A machine-learned model estimated all of the following values to approximate the stated functional; they are not calculations or measurements. Some random noise has been added.

In the ML-r2SCAN meta-GGA description of Bi substituting for Si sitting between the Er (hcp) film and the SiGe(001) surface (remark: an idealized interface), the minimum segregation energy (interface minus semiconductor interior, at the most favourable site) is -1.76 eV.
Using ML-r2SCAN meta-GGA, we find that the interfacial segregation energy for the P_Si substitutional defect sitting between the Ta<sub>2</sub>Si film and the Si(001) surface (remark: an idealized interface) is about -0.91 eV.
Checked the ML-r2SCAN meta-GGA interface segregation energy (referenced to the dopant inside the semiconductor, negative if the best interface site attracts it) for C substituting for Si sitting between the Be<sub>5</sub>Au (relaxed from COD 1510596) film and the Si(001) surface (remark: an idealized interface) and got -0.1 eV.
In the ML-r2SCAN meta-GGA description of an interstitial F atom at the boundary between Si(110) and a film of Pt<sub>2</sub>Si (remark: an idealized interface), the best-site segregation energy (interface minus semiconductor interior) is about -0.9 eV.
As for an interstitial Sc atom at an interface site in the Mo<sub>3</sub>Si/Si(110) stack (remark: an idealized interface), the interfacial segregation energy (energy at the preferred interface site, taking the semiconductor interior as zero) with ML-r2SCAN meta-GGA comes out at -2.6 eV.
With exchange and correlation described by ML-r2SCAN meta-GGA, the dopant segregation energy (positive if the dopant prefers the semiconductor interior to every interface site) for the Nb_i defect at the interface that Ge(001) forms with RhSi (FeSi type) (remark: an idealized interface) is -3.3 eV.
What does ML-r2SCAN meta-GGA give for the interface segregation energy (referenced to the dopant inside the semiconductor, negative if the best interface site attracts it) of the HfOs (relaxed from COD 1523505)/Si(110) interface with one Cr atom in an interstitial position (remark: an idealized interface)? about -2.5 eV.
Here the dopant segregation energy (best interface site relative to the semiconductor interior, negative if the interface is preferred) for the Li interstitial where Os meets Si(110) (remark: an idealized interface) is given by ML-r2SCAN meta-GGA as about -0.6 eV.
According to ML-r2SCAN meta-GGA, the segregation energy for one Co atom in an interstitial position at an interface site in the ScP/Si(001) stack (remark: an idealized interface) equals -2.0 eV.
Modelling the Sb-on-Si substitution where Ga meets Si(110) (remark: an idealized interface) with ML-r2SCAN meta-GGA, one finds that the segregation energy (best interface site versus semiconductor bulk, negative values favour pile-up) is -1.15 eV.
The ML-r2SCAN meta-GGA data give the segregation energy per dopant atom for the Cr_i defect at the boundary between SiGe(110) and a film of ZrGe (FeB type) (remark: an idealized interface) as -2.1 eV.
Entry for NbSi<sub>2</sub> on Ge(110) with a substitutional Sn atom at the interface (remark: an idealized interface): ML-r2SCAN meta-GGA minimum segregation energy (interface minus semiconductor interior, at the most favourable site) = about -0.30 eV.
